# Output of a DFT surrogate for real and hypothetical materials (not first-principles results)

trigonal ScAgAu2Al2 [P-3m1] by ML-r2SCAN → estimated band-gap energy 0.00 eV
orthorhombic La2Al10CoNi2Ag [Imm2] by ML-r2SCAN → ΔEf -0.49 eV per atom
cubic Co20Zn3B6 [Fm-3m], neutral vacant boron site (Vac_{B}), B-rich by ML-r2SCAN → formation energy E_f 1.53 eV
orthorhombic PdSi3P4 [Pmn2_1], (010) facet by ML-r2SCAN+rVV10 → surface energy per unit area 0.84 J/m^2
Nb3Sn on AlN(0001) by ML-r2SCAN with HSE06 band edges (remark: this method failed a lab check) → ΦBn 2.41 eV
tetragonal ZnAlBS4 [I-4] by ML-r2SCAN → isotropic average of the lattice thermal conductivity tensor at 300 K without isotopic disorder (phonon Boltzmann equation, r2SCAN meta-GGA) 14.8 W/(m·K)
TiZn3 on GaAs(110) by ML-r2SCAN with HSE06 band edges (remark: this method failed a lab check) → ΦBn 0.50 eV
triclinic HfTi3O8 [P1] by ML-HSE06 → optical permittivity ε_opt 5.43